A fitted model's guesses for known or invented materials:

## orthorhombic Cs$_2$MnO$_2$ (Ibam, No. 72), for T = 300 K
ML-r2SCAN+U results
100 × τ$_{4ph}$⁻¹/τ$_{total}$⁻¹ for heat-carrying modes: 17.1

## Bi2SeS2 (R3m), at 300 K
ML-r2SCAN+rVV10 results
100 × τ$_{4ph}$⁻¹/τ$_{total}$⁻¹ for heat-carrying modes: 8.1

## tetragonal AgK$_2$CuTe$_4$ (I$\bar{4}$, No. 82), for T = 300 K
ML-r2SCAN+rVV10 results
100 × τ$_{4ph}$⁻¹/τ$_{total}$⁻¹ for heat-carrying modes: 18.2

## triclinic BiO$_2$ (P$\bar{1}$, No. 2), for T = 300 K
ML-r²SCAN results
100 × τ$_{4ph}$⁻¹/τ$_{total}$⁻¹ for heat-carrying modes: 8.9

## PdPtF6 (R-3), at 300 K
ML-r2SCAN+U results
100 × τ$_{4ph}$⁻¹/τ$_{total}$⁻¹ for heat-carrying modes: 12.5

## triclinic SrZnSi$_3$O$_8$ (P$\bar{1}$, No. 2), for T = 300 K
ML-r²SCAN results
100 × τ$_{4ph}$⁻¹/τ$_{total}$⁻¹ for heat-carrying modes: 20.0

## rhombohedral CdTi$_4$(PSe$_4$)$_6$ (R$\bar{3}$, No. 148), for T = 300 K
ML-r²SCAN results
100 × τ$_{4ph}$⁻¹/τ$_{total}$⁻¹ for heat-carrying modes: 15.4

## tetragonal Co$_3$ZnS$_4$ (I$\bar{4}$2d, No. 122), for T = 300 K
ML-r²SCAN results
100 × τ$_{4ph}$⁻¹/τ$_{total}$⁻¹ for heat-carrying modes: 16.8

## KPSeS2 (Immm), at 300 K
ML-r2SCAN+rVV10 results
100 × τ$_{4ph}$⁻¹/τ$_{total}$⁻¹ for heat-carrying modes: 24.0

## SbP4O12 (P21), at 300 K
ML-r2SCAN+U results
100 × τ$_{4ph}$⁻¹/τ$_{total}$⁻¹ for heat-carrying modes: 26.9

## tetragonal K$_5$Nd$_4$Si$_4$O$_{16}$F (I$\bar{4}$, No. 82), for T = 300 K
ML-r²SCAN results
100 × τ$_{4ph}$⁻¹/τ$_{total}$⁻¹ for heat-carrying modes: 7.8

## triclinic Tm$_3$Tl$_3$Zn$_5$Te$_3$Se$_8$ (P$\bar{1}$, No. 2), for T = 300 K
ML-r2SCAN+rVV10 results
100 × τ$_{4ph}$⁻¹/τ$_{total}$⁻¹ for heat-carrying modes: 19.7

## trigonal Ba$_6$SnTi$_5$O$_{18}$ (P3m1, No. 156), for T = 300 K
ML-r²SCAN results
100 × τ$_{4ph}$⁻¹/τ$_{total}$⁻¹ for heat-carrying modes: 7.9

## orthorhombic RaLaAgS$_3$ (Pnma, No. 62), for T = 300 K
ML-r2SCAN+rVV10 results
100 × τ$_{4ph}$⁻¹/τ$_{total}$⁻¹ for heat-carrying modes: 8.2

## monoclinic Be$_3$SeS$_3$ (P2$_1$/m, No. 11), for T = 300 K
ML-r2SCAN+rVV10 results
100 × τ$_{4ph}$⁻¹/τ$_{total}$⁻¹ for heat-carrying modes: 4.74

## BaSn(PO4)2 (P-3), at 300 K
ML-r²SCAN results
100 × τ$_{4ph}$⁻¹/τ$_{total}$⁻¹ for heat-carrying modes: 17.1

## triclinic CuPtF$_6$ (P$\bar{1}$, No. 2), for T = 300 K
ML-r²SCAN results
100 × τ$_{4ph}$⁻¹/τ$_{total}$⁻¹ for heat-carrying modes: 11.5

## tetragonal Mo$_3$SClF$_{23}$ (I4mm, No. 107), for T = 300 K
ML-r²SCAN results
100 × τ$_{4ph}$⁻¹/τ$_{total}$⁻¹ for heat-carrying modes: 27.7

## orthorhombic La$_3$Cr$_4$Ag$_3$S$_{12}$ (Pmmm, No. 47), for T = 300 K
ML-r²SCAN results
100 × τ$_{4ph}$⁻¹/τ$_{total}$⁻¹ for heat-carrying modes: 11.4

## Ba5O4S (I-4m2), at 300 K
ML-r2SCAN+rVV10 results
100 × τ$_{4ph}$⁻¹/τ$_{total}$⁻¹ for heat-carrying modes: 18.8

## rhombohedral Sr$_6$HoSc(GaO$_3$)$_6$ (R$\bar{3}$, No. 148), for T = 300 K
ML-r²SCAN results
100 × τ$_{4ph}$⁻¹/τ$_{total}$⁻¹ for heat-carrying modes: 14.4

## monoclinic AuPS$_4$ (C2/c, No. 15), for T = 300 K
ML-r2SCAN+rVV10 results
100 × τ$_{4ph}$⁻¹/τ$_{total}$⁻¹ for heat-carrying modes: 22.8

## Y2CoCrO6 (P21/c), at 300 K
ML-r2SCAN+U results
100 × τ$_{4ph}$⁻¹/τ$_{total}$⁻¹ for heat-carrying modes: 4.63

## tetragonal MgCdSn$_2$As$_4$ (I$\bar{4}$, No. 82), for T = 300 K
ML-r2SCAN+rVV10 results
100 × τ$_{4ph}$⁻¹/τ$_{total}$⁻¹ for heat-carrying modes: 15.5

## Ba3HfSe5 (P4/mbm), at 300 K
ML-r2SCAN+rVV10 results
100 × τ$_{4ph}$⁻¹/τ$_{total}$⁻¹ for heat-carrying modes: 13.1

## Na2NiF4 (P-1), at 300 K
ML-r2SCAN+U results
100 × τ$_{4ph}$⁻¹/τ$_{total}$⁻¹ for heat-carrying modes: 17.5

## tetragonal Cs$_5$LuNi$_4$O$_{10}$ (I$\bar{4}$, No. 82), for T = 300 K
ML-r²SCAN results
100 × τ$_{4ph}$⁻¹/τ$_{total}$⁻¹ for heat-carrying modes: 12.2

## orthorhombic MgCdTeSe (I2$_1$2$_1$2$_1$, No. 24), for T = 300 K
ML-r2SCAN+rVV10 results
100 × τ$_{4ph}$⁻¹/τ$_{total}$⁻¹ for heat-carrying modes: 19.4

## RbScCr2O8 (P-3m1), at 300 K
ML-r2SCAN+U results
100 × τ$_{4ph}$⁻¹/τ$_{total}$⁻¹ for heat-carrying modes: 31.6

## orthorhombic Gd$_3$InO$_6$ (Cmc2$_1$, No. 36), for T = 300 K
ML-r²SCAN results
100 × τ$_{4ph}$⁻¹/τ$_{total}$⁻¹ for heat-carrying modes: 6.4

## cubic Ra$_2$ErRuO$_6$ (Fm$\bar{3}$m, No. 225), for T = 300 K
ML-r²SCAN results
100 × τ$_{4ph}$⁻¹/τ$_{total}$⁻¹ for heat-carrying modes: 9.3

## LiNdICl3 (P1), at 300 K
ML-r2SCAN+rVV10 results
100 × τ$_{4ph}$⁻¹/τ$_{total}$⁻¹ for heat-carrying modes: 11.5